Machine-learning estimates, not calculations

ML-estimated r²SCAN+rVV10 run on P6/mmm LaZn5 (11-21)/Pnnm Pd2B (010) stack finished: W_sep = 2.88 J m-2
ML-estimated r²SCAN+rVV10 run on Rh (001) on a Cu2O (111) (cuprite type) substrate (remark: this method failed a lab check: a work of adhesion's change between two substrates) finished: W_sep = 2.62 J m-2
ML-estimated r²SCAN+rVV10 run on RuAl (110) on a WO3 (010) (monoclinic tungsten trioxide type) substrate (remark: this method failed a lab check: a work of adhesion's change between two substrates) finished: W_sep = 1.17 J m-2
ML-estimated r²SCAN+rVV10 run on Pna21 CdP2 (100)/I41/a SrWO4 (001) stack finished: W_sep = 0.6 J m-2
ML-estimated r²SCAN+rVV10 run on P-3m1 Co2AlSi2(01-11) on Fm-3m PtIn2(110) finished: W_sep = 2.06 J m-2
ML-estimated r²SCAN+rVV10 run on I-42d AgAlSe2 (101)/P63/mmc AgCoO2 (10-10) stack finished: W_sep = 1.18 J m-2
ML-estimated r²SCAN+rVV10 run on Pm-3m TiTc(110) on P42/ncm AuBr(001) (remark: this method failed a lab check: work of separation) finished: W_sep = 2 J m-2
ML-estimated r²SCAN+rVV10 run on P63/mmc Pm (0001)/P4/mmm TiAl (101) stack finished: W_sep = 2.66 J m-2
ML-estimated r²SCAN+rVV10 run on R-3m Pt2Te3 (0001)/Pm-3m ScPd3 (110) stack finished: W_sep = 1.73 J m-2
ML-estimated r²SCAN+rVV10 run on Fm-3m Cu (100)/P42/mmc PtS (101) stack (remark: this method failed a lab check: work of separation) finished: W_sep = 2.24 J m-2
ML-estimated r²SCAN+rVV10 run on P21/c Pd7Se2(001) on Cmcm Pd3Te2(010) finished: W_sep = 2.23 J m-2
ML-estimated r²SCAN+rVV10 run on La (111) on a BN (0001) (layered boron nitride structure) substrate (remark: this method failed its lab check) finished: W_sep = 0.33 J m-2